Surrogate-model predictions

| Compound | Space group | Case | Functional | Remark | Result |
|---|---|---|---|---|---|
| monoclinic HfO2 | P21/c | Cu-on-Hf substitution with one Cu atom in an interstitial position as its nearest neighbour | surrogate HSE06 | shallow levels aren't counted | -1/-2 level relative to the VBM 3.39 eV |
| silicon | - | Pt at a site normally held by Si and a single Cr interstitial on neighbouring sites | ML-estimated HSE06 | shallow levels aren't counted | transition level for +1/0 relative to the VBM 0.36 eV |
| 4H-SiC | P63mc | 1NN complex of Mn at a site normally held by Si with the Mn_i defect | ML-HSE06 | shallow levels aren't counted | ε(+2/+1) referenced to the valence band edge 0.93 eV |